{"compound": "tetragonal Ba2ZnN2(101) on a tetragonal AlGaAs2(001) [zincblende (100)] substrate", "method": "ML-r2SCAN+rVV10", "remark": "this method failed a lab check", "W_sep [J/m^2]": 1.32}